A fitted model's guesses for possibly hypothetical materials.

When tetragonal F₆HgPd₂ in P4₂/mnm, No. 136 is calculated with ML-HSE06 hybrid DFT, the electronic permittivity is 3.12.
When orthorhombic GeNa₂P₂Sn in Cmcm, No. 63 is calculated with ML-r2SCAN meta-GGA, the electronic permittivity by r2SCAN is 9.6.
When triclinic Cu₂Ni₇O₉ in P1̄, No. 2 is calculated with ML-HSE06 hybrid DFT, the electronic permittivity is 5.29.
We ran ML-r2SCAN meta-GGA on orthorhombic Nd₂O₁₃P₄ in C222₁, No. 20 and found that its electronic permittivity by r2SCAN is 2.66.
When Sr3CoCrO6 in C2/c is calculated with ML-HSE06 hybrid DFT, the electronic permittivity is 4.17.
We ran ML-r2SCAN meta-GGA on rhombohedral BaNa₂O₈W₂ in R3̄, No. 148 and found that its electronic permittivity is 2.90.
We ran ML-r2SCAN meta-GGA on orthorhombic La₂O₇SSc₂Sr₂ in Cmmm, No. 65 and found that its electronic permittivity by r2SCAN is 4.45.
We ran ML-r2SCAN meta-GGA on MgSe in P63/mmc and found that its electronic permittivity by r2SCAN is 5.75.
We ran ML-HSE06 hybrid DFT on orthorhombic PdSb₂Sr₃ in Pnma, No. 62 and found that its electronic permittivity is 10.5.
We ran ML-r²SCAN+U and HSE06 on monoclinic F₈In₂Mg in C2/m, No. 12 and found that its electronic permittivity is 2.22.
When orthorhombic Ba₂CeCu₂KS₅ in Cmcm, No. 63 is calculated with ML-r²SCAN+rVV10 and HSE06, the electronic permittivity is 5.08.
When rhombohedral KS₂Sc in R3̄m, No. 166 is calculated with ML-r2SCAN meta-GGA, the electronic permittivity by r2SCAN is 5.12.
We ran ML-r2SCAN meta-GGA on BaBiO2(NO3) in Cm and found that its electronic permittivity by r2SCAN is 3.41.
We ran ML-HSE06 hybrid DFT on monoclinic FeO₆Zr₂ in Cm, No. 8 and found that its electronic permittivity is 5.54.
We ran ML-HSE06 hybrid DFT on tetragonal F₄SrZn in I4₁/a, No. 88 and found that its electronic permittivity is 2.13.
We ran ML-HSE06 hybrid DFT on UHSeS in P-1 and found that its electronic permittivity is 8.3.